# Learned estimates of DFT results (not first-principles results)

With ML-DFT-r2SCAN, we obtain for tetragonal K2InYO4 in #82 a CBM effective mass of 0.50 mₑ.
Calculations on amorphous B80Nb15Al5 oxide with ML-r2SCAN+rVV10 (remark: a learned potential made the glass) yield a mass per unit volume of 2.46 g/cm³.
Calculations on ZrO2-SiO2-HfO2-TiO2 glass (25 mol% SiO2, 22 mol% HfO2 and 8 mol% TiO2, balance ZrO2) with ML-r2SCAN with HSE06's shift (remark: a learned potential made the glass; this method failed a lab check) yield a predicted band gap energy by the Tauc method of 4.67 eV.
With ML-DFT-HSE06, we obtain for monoclinic LaBiS3 in #11 a clamped-ion dielectric permittivity ε(∞) of 8.6.
Calculations on monoclinic K2AcScS4 in #10 with ML-r2SCAN+rVV10 yield a CBM effective mass of 0.85 mₑ.
With an ML model of a dielectric-dependent hybrid with spin–orbit coupling, we obtain for SrSnO3/BiAlO3 on SrHf0.25Ti0.75O3(001) (remark: this method failed a lab check) a valence band discontinuity ΔE_v (positive if higher in the first layer) of -1.27 eV.
With ML-DFT-r2SCAN, we obtain for hexagonal ScV8N9(11-20) in #193 an electron work function of 4.01 eV.
Calculations on an YAg/InP(110) stack with ML-DFT-r2SCAN yield a specific interface energy γ_i of -1.69 J m⁻².
With ML-r2SCAN+rVV10 with HSE06 band edges, we obtain for Fm-3m LiF(100) on Pa-3 ZnSe2(100) a valence band discontinuity ΔE_v (positive if higher in the film) of -4.21 eV.
With ML-DFT-r2SCAN, we obtain for a WNi4/AlGaN2(000-1) stack a specific interface energy γ_i of 2.41 J m⁻².
With an ML model of a dielectric-dependent hybrid with spin–orbit coupling, we obtain for β-In0.5Ga1.5O3/β-Al1.5In0.5O3 on β-Al0.25In0.25Ga1.5O3(010) (remark: this method failed a lab check) a valence band discontinuity ΔE_v (positive if higher in the first layer) of 0.26 eV.
With ML-DFT-r2SCAN, we obtain for tetragonal Sr2ZrRh5Ni2 in #127 a plasma energy of 3.30 eV.